Estimates from a network trained on simulations for possibly hypothetical materials (not simulated directly):

crystal & method & remark & conduction-band offset (second layer minus the first layer) [eV] \\
\hline
GaSb/In0.9375Al0.0625As0.6875P0.3125 heterojunction, (110) orientation, at the in-plane lattice constant of GaSb & ML-HSE06 + SOC & this method failed a lab check & -0.8 \\
GaAs0.125Sb0.875/Al0.4375Ga0.5625Sb on Al0.6875Ga0.3125As(001) & ML-HSE06 + SOC & this method failed a lab check & -0.1 \\